Estimated by a model fitted to DFT

| crystal | theory | remark | result |
|---|---|---|---|
| NbSi2 (10-11) (P6_222)/Ru (10-11) (P6_3/mmc) interface | estimated r2SCAN+rVV10 | - | work per unit area to separate the interface into two free surfaces 5 J/m2 |
| Pd (001)/BaWO4 (001) interface | estimated r2SCAN+rVV10 | this method failed a lab check: a work of adhesion's change between two substrates | reversible work per unit area to separate the interface into two free surfaces 0.8 J/m2 |
| Pm-3n Mo3Ge(111) on P-3m1 NiTe2(0001) | estimated r2SCAN+rVV10 | - | work per unit area to separate the interface into two free surfaces 2.8 J/m2 |
| Pm-3m LaMg(100) on Cmcm BaCu4S3(010) | estimated r2SCAN+rVV10 | this method failed a lab check: work of separation | work per unit area to separate the interface into two free surfaces 1.4 J/m2 |
| Ce (001)/MoSi-terminated Mo3Si (001) interface | estimated r2SCAN+rVV10 | this method has passed no lab check, and failed one on pairs that react | reversible work per unit area to separate the interface into two free surfaces 3.1 J/m2 |
| NbC (100) (Fm-3m)/Cu15Si4 (100) (I-43d) interface | estimated r2SCAN+rVV10 | - | work per unit area to separate the interface into two free surfaces 2.3 J/m2 |
| NbSe2 (0001) (P6_3/mmc)/Cs2O (10-14) (R-3m) interface | estimated r2SCAN+rVV10 | this method failed a lab check: work of separation | work per unit area to separate the interface into two free surfaces 0.6 J/m2 |
| MoSi2 (110) (I4/mmm)/Pd (100) (Fm-3m) interface | estimated r2SCAN+rVV10 | - | work per unit area to separate the interface into two free surfaces 4.4 J/m2 |
| YPt3 (100) (Pm-3m)/ZnGa2O4 (110) (Fd-3m) interface | estimated r2SCAN+rVV10 | this method failed a lab check: work of separation | work per unit area to separate the interface into two free surfaces 1.8 J/m2 |
| Pm-3n Nb3Au(110) on Cmcm NaAlF4(010) | estimated r2SCAN+rVV10 | this method failed a lab check: work of separation | work per unit area to separate the interface into two free surfaces 0.6 J/m2 |
| TbAs (100) (Fm-3m)/YNi2 (100) (Fd-3m) interface | estimated r2SCAN+rVV10 | - | work per unit area to separate the interface into two free surfaces 2.2 J/m2 |